Estimates, from a fitted model

Columns: ML-estimated lattice constant a [Å]; ML-estimated Debye temperature Θ_D [K]; ML-estimated Young modulus [GPa]; ML-estimated thermal conductivity [W/(m K)]
DyGa2Pt5 (I4/mmm) | 4.132 250 169 21.5
Sc2CoB2Rh5 (No. 127) | 7.65 396 239 14.2
Ta3Au5 (No. 189) | 4.310 235 182 20.4
Sr3CeMn2O9 (P63/mmc) | 5.775 446 165 2.18
Ca3.6Tb0.4Bi3 (No. 220) | 10.19 189 55 0.82
AuFe1.4Zr0.6 (No. 139) | 4.382 297 163 12.4
MnSnSO6 (No. 150) | 7.46 386 84 3.44
Zn3Ba4Lu4PtO15 (No. 186) | 10.91 348 146 1.47
Ti2.576Al0.341Ru1.023Si0.06 (No. 194) | 5.657 429 182 8.0
Yb3Sc2In3O12 (No. 230) | 11.72 456 189 4.61
Ag0.7Na0.3Gd0.8Yb0.18Er0.02F4 (No. 174) | 7.56 299 77 1.27
V8Ni3CoO16 (No. 227) | 8.62 510 161 5.0
Ba5Ru2Br0.01Cl1.99O9 (No. 194) | 5.847 250 60 2.05
NdBGa3 (No. 139) | 4.309 339 132 22.0
Bi3Ca3.51Dy0.49 (No. 220) | 9.96 190 57 0.87
YMgInO4 (No. 166) | 3.596 486 164 7.9